Machine-learning estimates, not calculations

ML-predicted HSE run on ferroelectric orthorhombic hafnium(IV) oxide, vanadium interstitial neighboring the N interstitial (remark: shallow levels aren't counted) finished: (2-/3-) defect level above the top of the valence band = 5.63 eV
ML-HSE06 run on SiC, 0 state of vacancy-mediated Bi_C (V_C partner), 3C finished: migration barrier = 5.66 eV